ML estimates (not simulated directly):

ML-r²SCAN+rVV10 run on BaAs2O4 (space group C2), (100) face, from the bulk band edges finished: E_vac − E_CBM = 1.74 eV
ML-HSE run on CaMn2P2 (space group P-3m1), (11-23) surface, from the bulk band edges finished: E_vac − E_CBM = 2.93 eV
ML-r²SCAN+rVV10 run on Ba2Nd2Sn4S9 (space group Cm), (010) surface, from the bulk band edges (remark: 4f levels left out) finished: E_vac − E_CBM = 3.23 eV
ML-r²SCAN+U run on Ac3MoO7 (space group C2/m), (010) surface, from the bulk band edges finished: E_vac − E_CBM = 2.85 eV
ML-r²SCAN run on Tl2Te2O5 (space group C2/c), (100) face, from the bulk band edges finished: E_vac − E_CBM = 2.73 eV
ML-HSE run on BaZn4O5 (space group Cmc21), (130) surface, from the bulk band edges finished: E_vac − E_CBM = 2.78 eV
ML-r²SCAN run on Nb3NaO8 (space group C2/c), (11-2) face, from the bulk band edges finished: E_vac − E_CBM = 5.01 eV
ML-HSE run on RbLiSeO3·2H2O (space group P1), (110) face, from the bulk band edges finished: E_vac − E_CBM = 0.59 eV
ML-r²SCAN+rVV10 run on Zr3YNaCs8As8 (space group P222), (101) face, from the bulk band edges finished: E_vac − E_CBM = 1.44 eV
ML-r²SCAN run on InSiSbO6 (space group P42nm), (100) surface, from the bulk band edges finished: E_vac − E_CBM = 6.12 eV
ML-HSE run on GaAcN2 (space group P3121), (10-10) face, from the bulk band edges finished: E_vac − E_CBM = 0.99 eV
ML-r²SCAN run on Ga2AsP (space group I-42d), (001) face, from the bulk band edges finished: E_vac − E_CBM = 3.25 eV